{"formula": "Al6BBa2Ga", "sg": "R-3m", "xc": "ML-DFT (r2SCAN)", "estimated electronic band gap [eV]": 0.0}
{"formula": "As8Sr", "sg": "P6_3/m", "xc": "ML-DFT (r2SCAN)", "estimated electronic band gap [eV]": 0.9}
{"formula": "Au4CaGa2Zn", "sg": "R-3m", "xc": "ML-DFT (r2SCAN)", "estimated electronic band gap [eV]": 0.0}
{"formula": "As3PdSe4Y8", "sg": "R-3m", "xc": "ML-DFT (r2SCAN)", "estimated electronic band gap [eV]": 0.0}